Estimated by a model fitted to DFT

1. monoclinic hafnium(IV) oxide (P21/c), Ba–C complex (Ba_Hf–C_i): estimated HSE06 binding energy (positive if they attract) (Ba_Hf(-2) + C_i(-1) → Ba_Hf–C_i(-3)) 0.29 eV